Estimates, from a fitted model

# ML-estimated band gap [eV]; ML-estimated Young's modulus [GPa]; ML-estimated volume per atom [Å³]
SrSiS₂O is 4.84, 57, 21.9
Al₀.₃₄Ga₁.₅₂In₀.₁₂₆Sc₀.₀₁₄O₃ is 5.02, 220, 10.60
CuP12 is 1.42, 60, 20.6
Nd₂InS₄Br is 2.18, 72, 23.8
Cs₂Pd₂Se₅ is 1.21, 22, 30.3
Tl₉LaTe₆ is 0.46, 38, 32.6
PtSe₀.₉₆S₀.₀₄ is 0.83, 79, 20.2
RbTb₀.₇₅Sc₀.₂₅Se₃ (No. 14) is 1.54, 39, 29.8
Tb2CuTeO6 is 2.40, 130, 13.51
In1.61Zn0.39O3 is 3.19, 170, 12.56
Ba₃(PS₄)(PO₄) is 3.74, 59, 20.8
Pt(IO₃)₂ is 2.01, 66, 14.55
Dy4Sn(SeO)4 is 1.24, 100, 19.15
Ba₂DyTaO₆ is 4.41, 210, 15.15
Cr₂Ti₂O₇ (No. 225) is 2.09, 280, 10.14
Nd₃TaTe₇ is 0.27, 66, 29.5